ML estimates for possibly hypothetical materials:

## BiAgCrO6 (P42nm)
ML-r²SCAN+U results
CBM effective mass: 1.12 m_e

## Y28Mn7Ge2N36 (P-1, No. 2)
ML-r2SCAN results
mean linear CTE at 300 K: 8.1 ×10⁻⁶ K⁻¹

## SrGd2O4 (Pnma, No. 62), Va_O⁰ defect, O-rich
ML-r2SCAN results
formation energy: 6.90 eV

## glassy In2O3–Ga2O3–GeO2–HfO2 (31.1 mol% In2O3, 20.5 mol% Ga2O3, 28.8 mol% GeO2, 19.7 mol% HfO2)
ML-r2SCAN results
remark: a learned potential made the glass
zero-frequency dielectric constant: 13.8

## V2O2(SO4) (P2_12_12, No. 18)
ML-HSE06 results
electronic contribution to the dielectric constant: 3.83

## ThTe(110)/rhombohedral Al2O3(01-12) interface
ML-r²SCAN+rVV10 with HSE06 band edges results
remark: this method failed a lab check
n-type SBH: 2.82 eV

## BeSe (F-43m, No. 216), Va_Be⁰ defect, Be-rich
ML-r2SCAN results
formation energy: 4.10 eV

## AgSbTeS(012) (Pnma, No. 62)
ML-r²SCAN+rVV10 results
valence band maximum below the vacuum level: 5.16 eV

## two-layer ScHI2 slab
ML-r²SCAN+rVV10 results
remark: this method failed a lab check
interfacial work of separation: 0.214 J/m²

## Nb2GaC(0001)/CdF2(110) interface
ML-r²SCAN+rVV10 with HSE06 band edges results
remark: this method failed a lab check
n-type SBH: 0.05 eV

## CePSe3S (P-1, No. 2), Va_Se defect
ML-r²SCAN+rVV10 with HSE06 band edges results
remark: further charges may be stable
ε(0/+) − Ev: 0.51 eV

## Th3Al14SiC9 (P6_3/mmc, No. 194)
ML-r2SCAN results
bulk resistivity at room temperature: 42.7 μΩ·cm